Estimated by a model fitted to DFT

Q: What does ML-predicted DFT-r2SCAN give for Ga_i migration in cuprite Cu2O (charge state +1)?
A: The migration barrier is 0.58 eV.

Task: estimate the surrogate DFT-r2SCAN result for N_i migration in bixbyite Y2O3 (charge state +3).
Answer: migration barrier 0.99 eV

Q: What does estimated DFT-r2SCAN give for P migration by the vacancy mechanism in HfO2 (space group Pca21) (polar orthorhombic, on Hf's site, paired with a vacancy of Hf, charge -3)?
A: The migration barrier is 3.34 eV.

Q: What does surrogate DFT-r2SCAN give for As migration by the interstitial mechanism in LaAlO3 (space group R-3c) (rhombohedral, charge -1)?
A: The migration barrier is 0.99 eV.